Surrogate-model predictions

According to ML-estimated HSE06, Li replacing a Hf atom next to Sc replacing a Hf atom in polar orthorhombic HfO2 has a binding energy (Fermi level at the host's own trapped hole's level) of 0.38 eV. At the ML-predicted HSE06 level, N on the C sublattice as a nearest neighbour of Be substituting for C in 4H-SiC shows a binding energy (attraction positive) for Be_C(-2) + N_C(+1) → Be_C–N_C(-1) of 1.17 eV.